Predictions of a model fitted to DFT for real and hypothetical materials

We ran ML-r2SCAN+rVV10 on the As₂S₆Sn (001) surface in P1̄ and found that its surface energy per unit area is 0.14 J m-2.

We ran ML-DFT-r2SCAN on the (131) surface of calcium tin sulfide (Ca₄SnS₅) in C2/m and found that its surface energy per unit area is 0.40 J m-2.

When the (100) surface of Ba-Mg-Hf compound BaMg₅Hf₂ in Immm is calculated with ML-DFT-r2SCAN, the surface energy per unit area is 0.80 J m-2.

We ran ML-r2SCAN+U on the O₆TeW (101) surface in P2₁ and found that its surface energy per unit area is 1.06 J m-2.